Q: What does ML-DFT-r2SCAN give for Ca4Al18Ir3Pd3 [Cmcm]?
A: The intraband plasma frequency is 3.2 eV.

Q: What does ML-r2SCAN+rVV10 give for La4SnSb2As [P2/m]?
A: The intraband plasma frequency is 2.2 eV.

Task: estimate the ML-DFT-r2SCAN result for Yb3Zr3Nb6Zn3Bi4Sb3 [I-43d].
Answer: intraband plasma frequency 1.4 eV

Task: estimate the ML-DFT-r2SCAN result for Mg4Mo3PdRh13 [Imm2].
Answer: intraband plasma frequency 3.5 eV

Q: What does ML-r2SCAN, from the Fermi surface give for In31SnN32 [Pm-3m]?
A: The ⟨ω_p⟩ is 3.1 eV.

Task: estimate the ML-DFT-r2SCAN result for Ba2YScO6 [Fm-3m].
Answer: intraband plasma frequency 2.3 eV

Task: estimate the ML-DFT-r2SCAN result for Pt3Cu4Au [I4/mmm].
Answer: intraband plasma frequency 5.9 eV

Task: estimate the ML-DFT-r2SCAN result for RhZn13 [Fm-3c].
Answer: intraband plasma frequency 3.9 eV